{"compound": "TaSi2 (10-10)/MgSb2O6 (101)", "method": "ML-r2SCAN+rVV10 with HSE06 band edges", "remark": "this method failed a lab check", "electron barrier [eV]": -0.12}
{"compound": "Tl2NbO3F", "space_group": "#107", "system": "(110)-oriented surface, from the bulk band edges", "method": "ML-r2SCAN+rVV10", "ionization energy [eV]": 5.57}
{"compound": "Co3Si", "space_group": "#63", "method": "ML-r2SCAN meta-GGA", "energy of formation [eV/atom]": -0.21}
{"compound": "VWSi2", "space_group": "#11", "method": "ML-r2SCAN meta-GGA", "plasma frequency [eV]": 3.15}
{"compound": "SrSnO3 (010)/Lu2O3 (110) heterostructure", "method": "ML-r2SCAN+rVV10 with HSE06 band edges", "valence offset (film less substrate) [eV]": -0.22}
{"compound": "Sc3MnAlS7", "space_group": "#63", "method": "ML-r2SCAN meta-GGA", "shear modulus [GPa]": 38.3}
{"compound": "R-3c AlF3(10-14) on Pnma K2SO4(001)", "method": "ML-r2SCAN+rVV10 with HSE06 band edges", "valence offset (film less substrate) [eV]": -3.99}
{"compound": "tribarium tungstate", "space_group": "#148", "system": "(01-12)-oriented surface", "method": "ML-r2SCAN meta-GGA", "ionization energy [eV]": 3.87}
{"compound": "TaNb5Mo6", "space_group": "#71", "method": "ML-r2SCAN meta-GGA", "shear modulus [GPa]": 75}
{"compound": "Eu4MgC3P2", "space_group": "Pnma", "method": "ML-r2SCAN meta-GGA", "remark": "without LO-TO splitting", "top optical phonon [cm-1]": 1367}
{"compound": "non-crystalline Ga2O3-doped SrO (22.7 mol% Ga2O3)", "method": "ML-r2SCAN+rVV10", "remark": "a learned potential made the glass", "density [g/cm³]": 4.69}
{"compound": "non-crystalline Sn36Si33La17Te14", "method": "ML-r2SCAN meta-GGA", "remark": "a learned potential made the glass", "static dielectric constant": 25.2}
{"compound": "non-crystalline Hf65N32O3 (ρ = 2.254 g/cm³)", "method": "ML-r2SCAN+rVV10", "remark": "a learned potential made the glass", "formation energy [eV/atom]": -1.23}
{"compound": "AgBiSe2", "space_group": "I41/amd", "system": "(001) surface", "method": "ML-r2SCAN+rVV10", "ionization energy [eV]": 4.74}
{"compound": "CaAu2O6", "space_group": "#108", "method": "ML-r2SCANh", "energy of formation [eV/atom]": -0.64}
{"compound": "Ir2VAl", "space_group": "#123", "method": "ML-r2SCAN meta-GGA", "shear modulus [GPa]": 146}
{"compound": "Mo3CrC4", "space_group": "#187", "method": "ML-r2SCAN meta-GGA", "shear modulus [GPa]": 241}
{"compound": "Sc4InC2Pb", "space_group": "#187", "method": "ML-r2SCAN meta-GGA", "bulk modulus [GPa]": 93}
{"compound": "P63/mcm Ti5Si3(10-10) on Pbcn MgTe2O5(010)", "method": "ML-r2SCAN+rVV10 with HSE06 band edges", "remark": "this method failed a lab check", "electron barrier [eV]": 1.56}
{"compound": "Ni5Ga2Si", "space_group": "#139", "method": "ML-r2SCAN meta-GGA", "energy of formation [eV/atom]": -0.37}
{"compound": "Ti4VSi3", "space_group": "#162", "method": "ML-r2SCAN meta-GGA", "energy of formation [eV/atom]": -0.75}
{"compound": "(OF6)(F2)", "space_group": "#2", "system": "(011)-oriented surface", "method": "ML-r2SCAN+rVV10", "surface energy [J/m2]": 0.11}
{"compound": "Ca8Sc7Bi8GaSe32", "space_group": "Cm", "method": "ML-r2SCAN, quasi-harmonic to first order", "mean linear thermal expansion at 300 K by r2SCAN [10⁻⁶/K]": 12.2}
{"compound": "film of RuGa on CdS (000-1)", "method": "ML-r2SCAN with HSE06 band edges", "remark": "this method failed a lab check", "electron barrier [eV]": 0.42}
{"compound": "non-crystalline Al2O3-SiO2-La2O3 (40 mol% SiO2 and 18.4 mol% La2O3, balance Al2O3)", "method": "ML-r2SCAN meta-GGA", "remark": "a learned potential made the glass", "estimated gap with tail states [eV]": 4.29}
{"compound": "WB2 (0001) deposited on SiC (111)A [F-43m], fit 4", "method": "ML-r2SCAN+rVV10", "remark": "this method failed a lab check", "work of separation [J/m²]": 5.51}
{"compound": "Rh10GeAs4", "space_group": "#166", "method": "ML-DFT (PBEsol)", "estimated band gap [eV]": 0.00}
{"compound": "RbCl (110)/trigonal SiO2 (10-11) heterostructure, fit 2", "method": "ML-r2SCAN+rVV10 with HSE06 band edges", "valence offset (film less substrate) [eV]": 1.83}
{"compound": "non-crystalline Se75As13Ag12", "method": "ML-r2SCAN+rVV10", "remark": "a learned potential made the glass", "formation energy [eV/atom]": 0.04}
{"compound": "Fe6Co3Si6Pd4", "space_group": "Immm", "method": "ML-r2SCAN meta-GGA", "energy of formation [eV/atom]": -0.34}
{"compound": "Nb3Sn (110) deposited on NbP (101)", "method": "ML-r2SCAN+rVV10", "remark": "this method failed a lab check", "work of separation [J/m²]": 4.68}
{"compound": "Zn15RhTe16", "space_group": "#217", "system": "Te-site vacancy", "method": "ML-HSE06 hybrid DFT", "remark": "further charges may be stable", "transition level above valence band (0/-1) [eV]": 1.19}